Machine-learning estimates, not calculations

Formula, Symmetry, System, Method, Result
α-quartz SiO2, -, 1NN complex of the V_Si defect with Al substituting for Si, estimated HSE06, binding energy evaluated at the conduction band's bottom -2.17 eV
HfSiO4, I41/amd, C_O-Fe_Hf complex, estimated HSE06, fixed-charge binding energy for C_O(+3) + Fe_Hf(-1) → C_O–Fe_Hf(+2) 3.42 eV
monoclinic Ga2O3, -, F interstitial and Li occupying one Ga site on neighbouring sites, surrogate HSE06, binding energy (positive if they attract) (Fermi level at the host's own trapped hole's level) 1.23 eV
bulk 2H-MoS2, -, Ga on the S site beside a C_S substitution, ML-HSE06, fixed-charge binding energy (q = -1) 1.11 eV
monoclinic ZrO2, -, Li on Zr's site next to Y on Zr's site, estimated HSE06, complex binding energy for total charge -2 0.3 eV
HfZrO4, Pc, "complex of a B_Hf substitution and a Zr vacancy, an ordered alloy", ML-estimated HSE06, binding energy (positive if they attract) (between neutral defects) 1.18 eV
wurtzite GaN, -, nearest-neighbor pair of a K interstitial and Li at a Ga site, ML-estimated HSE06, charge-conserving binding energy for Li_Ga(0) + K_i(+1) → Li_Ga–K_i(+1) 0.8 eV
α-Al2O3, -, interstitial Cl next to interstitial O, surrogate HSE06, energy gain upon Cl_i(-1) + O_i(-2) → Cl_i–O_i(-3) 0.27 eV
4H-SiC, -, Sc at a Si site beside Pt replacing a C atom, ML-predicted HSE06, energy gain upon Pt_C(+2) + Sc_Si(-1) → Pt_C–Sc_Si(+1) 1.77 eV
monoclinic HfO2, -, one Zr atom in place of a host Hf atom paired with Be occupying one Hf site at nearest-neighbour distance, surrogate HSE06, Fermi-level-dependent binding energy at the conduction band's bottom 0.02 eV
c-In2O3, -, 1NN complex of substitutional Fe on the In site with one Be atom in place of a host In atom, surrogate HSE06, reaction energy gain for Be_In(-1) + Fe_In(0) → Be_In–Fe_In(-1) 0.06 eV
wurtzite AlN, -, substitutional Ca on the Al site directly beside the Fe_Al substitutional defect, surrogate HSE06, binding energy (positive if they attract) (Fermi level at mid-gap) 0.16 eV
silicon, -, interstitial Fe atom directly beside an extra Co atom between lattice sites, estimated HSE06, neutral complex dissociation energy 0.34 eV
anatase (TiO₂), -, F atom occupying an O lattice site next to an interstitial vanadium atom, ML-predicted hybrid DFT (HSE06), E_bind (positive means attraction) for F_O⁺¹ + vanadiumᵢ⁺¹ -> (F_O–vanadiumᵢ)⁺² -0.11 eV
β-Si3N4, -, complex of gallium at a silicon site and a phosphorus atom occupying a silicon site, estimated HSE06, binding energy when E_F lies at the valence band's top 0.27 eV
bulk hexagonal BN, -, nearest-neighbor pair of a C interstitial and Si replacing a N atom, estimated HSE06, binding energy in the neutral charge state 3.31 eV
C, Fd-3m, vacancy left by a missing C atom in the first coordination shell of one Co atom in an interstitial position, ML-estimated HSE06, fixed-charge binding energy for v_C(0) + Co_i(+1) → v_C–Co_i(+1) 3.79 eV
Cu2O, Pn-3m, Ta_Cu substitution next to a Na interstitial, surrogate HSE06, fixed-charge binding energy (q = +3) -1.07 eV
"SiGe, ordered as zinc blende (the real alloy is random)", -, complex of Ga at a site normally held by Si and Ag substituting for Si at nearest-neighbour separation, estimated HSE06, stabilization energy of the pair in Ag_Si(0) + Ga_Si(-1) → Ag_Si–Ga_Si(-1) 0.06 eV